# Neural-network predictions for real and hypothetical materials

## BiSF(001) slab (space group P4/nmm), from the bulk band edges
ML-DFT (r2SCAN) results
ionization energy: 6.39 eV

## InLu3Se2 (space group P63/mmc), neutral Se vacancy, Se-rich
ML-DFT (r2SCAN) results
E_f: 4.71 eV

## Nb5Mg3Ca (space group P4mm), migration of the Mg interstitial, path: the easiest
ML-r2SCAN on a learned potential's paths results
migration energy barrier: 0.23 eV

## amorphous 73.4TiO2·14.6Nb2O5·12Ta2O5
ML-r2SCAN+rVV10 results
remark: a learned potential made the glass
mass density: 4.94 g/cm^3

## Sr2La4MnCoO12 (space group P1), (01-2) surface
an ML model of the study of adsorption in HSE06+D4 (starting from r2SCAN's structures) results
E_ads of CO (HSE06+D4): -1.16 eV

## VO(PO4) (space group P21/c), neutral O vacancy, O-rich
ML-DFT (r2SCAN) results
E_f: 2.45 eV

## Li2MgHf2N4 (space group Pm), interstitial N
ML-r2SCAN with HSE06 band edges results
remark: further charges may be stable
(0/-) thermodynamic transition level above the valence band edge: 1.39 eV

## K4HF3 (space group Pm-3m)
ML-DFT (r2SCAN) results
mh*: 2.36 m_e

## BiSbCl8 (space group P2)
ML-r2SCAN and r2SCAN+rVV10 results
high-frequency dielectric constant ε∞: 3.52

## AlZn3Ni4 (space group P4/mmm)
ML-DFT (r2SCAN) results
predicted band-gap energy: 0.00 eV

## LiCaP (space group P63/mmc)
ML-DFT (r2SCAN) results
ΔEf: -1.17 eV/atom

## PdAg2Ba5 (space group I4/mcm)
ML-DFT (r2SCAN) results
intraband plasma frequency: 1.81 eV

## VTa3O10 (space group C2)
ML-DFT (r2SCAN) results
ΔEf: -2.93 eV/atom

## P42/nmc ZrO2(001) on Pm-3m KMnF3(100)
ML-r2SCAN+rVV10 with HSE06 band edges results
valence band offset (ZrO2 relative to KMnF3): -1.70 eV

## Hf (hafnium metal) (space group P63/mmc), isolated Ge solute atom
ML-DFT (r2SCAN) results
enthalpy of solution from the pure element: -0.63 eV

## Sb (elemental antimony) (space group R-3m), isolated Ti solute atom
ML-r2SCAN+rVV10 results
enthalpy of solution from the pure element: 0.70 eV